2L-Nb₂AgS₄ | ML-r²SCAN+rVV10 (remark: this method failed a lab check) | reversible work of separation per unit interface area 0.41 J/m2